Learned estimates of DFT results for materials that may not exist:

Within ML-r2SCAN meta-GGA, copper indium bismuth oxide (CuIn2BiO6) in #146 is found to have a light transmittance τ_v of a 10 nm layer of 75 %.

Within ML-r2SCAN meta-GGA, lanthanum mercury germanide (La2Hg3Ge) in #187 is found to have a light transmittance τ_v of a 10 nm layer of 24 %.